These calculated values have been blurred a little, so none is exact

formula; space group; system; method; energy of the 0/-1 transition above the valence band top [eV]
HfO2; Pca21; complex of one Zr atom in place of a host Hf atom and the Si-on-Hf substitution at nearest-neighbour separation; approximate HSE06; 4.62